Provenance: each value below was estimated by a machine-learned model emulating the named method, and none was calculated or measured. Some random noise has been added.

In the case of a film of Cu (111) on Ta-terminated ε-Fe2N-structured Ta2N (0001) with 13.8 atoms of H per square nanometre at the interface (remark: not checked against measurements), the relaxed interfacial work of separation from ML-estimated r2SCAN is 1.9 J m-2.
The film-substrate work of separation (including relaxation, with the impurity remaining on the surface where it is more stable) obtained with ML-estimated r2SCAN for Tl (0001) on ζ-Fe2N-structured W2C (101) with 1.3e15 Cl atoms per square centimetre between them (remark: not checked against measurements) is 1.36 J m-2.
Property: interfacial work of separation (both surfaces relaxed, impurity retained by the one that binds it more strongly); system: W (110) on Hf-terminated orthorhombic perovskite-structured SrHfO3 (101) with Cr at 0.67 monolayer coverage where the two meet (remark: not checked against measurements); ML-estimated r2SCAN value: 1.74 J m-2.
Note on Os (0001) in contact with monoclinic tungsten trioxide-structured WO3 (001) across an interface containing B at a dose of 1.0e15 cm^-2 (remark: not checked against measurements): impurity-modified work of separation with ML-estimated r2SCAN is 0.96 J m-2.
With the ML-estimated r2SCAN functional, the relaxed work of separation (impurity left on the energetically preferred surface) for the Pb (111)/Zr-terminated 211 MAX-structured Zr2SnC (0001) interface after the addition of 11.7 Zr atoms per square nanometre (remark: not checked against measurements) works out to 2.2 J m-2.
Entry for the Cr (110)/Zr-terminated orthorhombic perovskite-structured SrZrO3 (101) stack with H at a coverage of 1/4 ML between the layers (remark: not checked against measurements): ML-estimated r2SCAN relaxed work of separation (cost per unit area of detaching the film, with the impurity on the more favourable face) = 0.86 J m-2.
The entry for the Cu (111)/tugarinovite-structured MoO2 (-101) junction incorporating a sheet density of 2.5e14 B atoms per cm² (remark: this method has passed no lab check, and failed one on pairs that react) records the ML-estimated r²SCAN+rVV10 relaxed work of separation (cost per unit area of detaching the film, with the impurity on the more favourable face) as about 1.9 J m-2.
The relaxed work of separation that ML-estimated r²SCAN+rVV10 assigns to Ga (010) on molybdenum disilicide-structured WSi2 (101) with S at 11.1 atoms per nm² between them (remark: this method has passed no lab check, and failed one on pairs that react) is about 1.0 J m-2.
If you need the relaxed work of adhesion for the Os (0001)-on-CrB-structured VB (111) interface carrying H at an areal density of 12.4 nm^-2 (remark: this method has passed no lab check, and failed one on pairs that react), ML-estimated r²SCAN+rVV10 gives about 3.0 J m-2.
System: Ag (111) in contact with Ti-terminated Mn5Si3-structured Ti5Si3 (10-11) across an interface containing a sheet density of 8.2e14 B atoms per cm² (remark: this method has passed no lab check, and failed one on pairs that react); functional: ML-estimated r²SCAN+rVV10; film-substrate work of separation (including relaxation, with the impurity remaining on the surface where it is more stable): 2.1 J m-2.
